Learned estimates of DFT results for real and hypothetical materials.

ML-r²SCAN run on Li3Ge2PaSe6 (space group P21/c) finished: electron density of states mass = 19.2 m_e
ML-r²SCAN run on hexagonal La3AgSiSe7 (space group P6_3, no. 173) finished: bulk over shear modulus = 1.94